Properties predicted by machine learning for known or invented materials (not calculations)

Task: estimate the ML-r2SCAN+rVV10 result for non-crystalline Sn-Zn-Ga-O (cation ratio Sn:Zn:Ga = 58:26:16) (remark: a learned potential made the glass).
Answer: mass per unit volume 6.2 g/cm^3

Task: estimate the ML-r2SCAN+rVV10 result for non-crystalline In-Si-O (cation ratio In:Si = 69:31) (remark: a learned potential made the glass).
Answer: mass per unit volume 5.5 g/cm^3

Q: What does ML-r2SCAN+rVV10 give for non-crystalline Nb-Al-La-Ta-O (cation ratio Nb:Al:La:Ta = 49:25:17:9) (remark: a learned potential made the glass)?
A: The mass per unit volume is 5.0 g/cm^3.

Task: estimate the ML-r2SCAN+rVV10 result for amorphous As83Zn17 oxide (remark: a learned potential made the glass).
Answer: mass per unit volume 4.2 g/cm^3